# Output of a DFT surrogate (not simulated directly)

| Compound | Method | Remark | Result |
|---|---|---|---|
| barium zirconate (110) (Pm-3m) covered by YNiSb (110) (F-43m) | ML-r²SCAN+rVV10 with HSE06 band edges | - | valence band offset (YNiSb relative to BaZrO3) 3.97 eV |
| silver zinc tin sulfide (110) (I-42m) covered by RbErS2 (10-14) (R-3m) | ML-r²SCAN+rVV10 with HSE06 band edges | 4f levels left out | valence band offset (RbErS2 relative to Ag2ZnSnS4) -0.19 eV |